Estimated by a model fitted to DFT

ML-predicted HSE06 run on litharge-type SnO, interstitial Sb atoms carrying total charge +5 finished: energy barrier for diffusion (excluding formation) = 1.58 eV
ML-predicted r2SCAN run on SiC (space group F-43m), tin migration by the vacancy mechanism, 3C, on C's site, paired with a vacancy of C, charge +2 finished: migration barrier = 6.15 eV
surrogate HSE06 run on zinc-blende GaSb, Si_Ga-V_Ga pair with charge 0 finished: long-range migration barrier = 1.73 eV
ML-r2SCAN run on TaC, vacancy-mediated Zn_Ta (V_Ta partner), rock-salt finished: migration barrier = 4.55 eV
estimated r2SCAN run on ZnSe, Zn-site Ge with an adjacent Zn vacancy in the -2 charge state, zinc-blende finished: migration barrier = 1.62 eV
ML-estimated r2SCAN run on ZrO2, Be on the Zr site paired with a Zr vacancy in charge state -6, monoclinic finished: energy barrier for diffusion (excluding formation) = 1.81 eV
surrogate r2SCAN run on GeO2 (space group P3121), interstitial Co diffusion, α-quartz, charge +3 finished: energy barrier for diffusion (excluding formation) = 0.5 eV
surrogate r2SCAN run on TiC, vacancy-mediated Ag_Ti (V_Ti partner), rock-salt finished: migration barrier = 4.82 eV
surrogate r2SCAN run on bulk 2H-WSe2, interstitial Sb in the +1 charge state finished: hopping barrier for long-range diffusion = 1.15 eV
ML-HSE06 run on HfZrO4, mobile interstitial Ar, q = 0, ordered ferroelectric finished: migration barrier = 1.49 eV
estimated r2SCAN run on TiO2, F on O moving with a neighbouring V_O, q = +3, rutile finished: migration barrier = 0.83 eV
ML-estimated HSE06 run on GaN (space group P63mc), -1 state of vacancy-mediated Nb_Ga (V_Ga partner), wurtzite finished: migration barrier = 2.71 eV
ML-estimated r2SCAN run on zinc-blende CdTe, Co in interstitial configuration carrying total charge 0 finished: migration barrier = 0.34 eV
surrogate r2SCAN run on AlN, +2 state of Hf(i), wurtzite finished: migration enthalpy = 2.01 eV
ML-r2SCAN run on Ge, Ga_Ge-V_Ge pair in charge state +1, diamond-cubic finished: activation energy for migration = 1.2 eV
estimated HSE06 run on Sc2O3, Zr interstitial with charge +2, bixbyite finished: kinetic barrier to long-range diffusion = 2.02 eV